CsBC3BrF9 in P213, cubic
functional: ML-DFT-r2SCAN
electron effective mass m*: 9 m_e

V4Pd2C3 in P-3m1
functional: ML-DFT-r2SCAN
free-carrier plasma frequency: 3.7 eV

interface of LaY0.75Al0.25O3 with Bi0.5La0.5InO3, coherently strained to (001)-oriented KNb0.5Sb0.5O3
functional: an ML model of a dielectric-dependent hybrid with spin–orbit coupling
remark: this method failed a lab check
barrier height for holes going from LaAl0.25Y0.75O3 to La0.5Bi0.5InO3: -0.7 eV

Sn19Ge4 (tin germanide) in I-43m, cubic, (100)-oriented surface
functional: ML-DFT-r2SCAN
IP: 4.6 eV